# Properties predicted by machine learning (not calculations)

ML-r2SCAN+rVV10 run on Pt(001) on VB(101) (CrB structure) (remark: this method failed a lab check) finished: interfacial cleavage energy = 4.87 J/m^2
ML-r2SCAN with HSE06 band edges run on NiP3/GaSb(001) (remark: this method failed a lab check) finished: ΦBn = 0.36 eV
ML-r2SCAN+rVV10 run on a-Si0.68Al0.24Zr0.08O0.86N0.68 (remark: a learned potential made the glass) finished: formation energy per atom = -2.16 eV atom⁻¹
ML-DFT-r2SCAN run on amorphous Zr46Ca21P20Ti13 oxide (remark: a learned potential made the glass) finished: static dielectric constant ε0 = 15.8